These calculated values have been blurred a little, so none is exact

Q: What does approximate DFT-HSE06 give for migration of the Ge_{Si}–v_{Si} pair in diamond-cubic elemental silicon in Fd-3m (q=0)?
A: The energy barrier for three-dimensional migration is 0.2 eV.

Q: What does approximate DFT-r2SCAN give for Sn migration by the interstitial mechanism in GeO2 in P42/mnm (rutile, charge +4)?
A: The migration energy barrier along the [0 1 0] direction is 2.63 eV.